Approximate values from a learned model for materials that may not exist (not calculations).

At the ML-DFT (r2SCAN) level, the (100) surface of orthorhombic FKRb<sub>2</sub>Se in Pna2<sub>1</sub> shows an ionization energy of 2.49 eV.

According to ML-DFT (r2SCAN), the (010) surface of orthorhombic FNSi in Pca2<sub>1</sub> has an ionization energy of 8.83 eV.

According to ML-r²SCAN+rVV10, the (001) surface of orthorhombic InSeSn in Pnma has an ionization energy of 4.99 eV.

At the ML-r²SCAN+rVV10 level, the (10-13) surface of trigonal cobalt(II) iodide in P-3m1 shows an ionization energy of 5.96 eV.